Estimated by a model fitted to DFT

TiO<sub>2</sub>(101) (I4<sub>1</sub>/amd) covered by tetragonal TaO<sub>2</sub>(100)
functional: ML-estimated r²SCAN+rVV10
remark: this method failed a lab check: work of separation
work of separation W<sub>sep</sub>: 1.59 J/m^2

cubic YIr<sub>2</sub>(110) covered by fcc Co(111)
functional: ML-estimated r²SCAN+rVV10
work of separation W<sub>sep</sub>: 3.67 J/m^2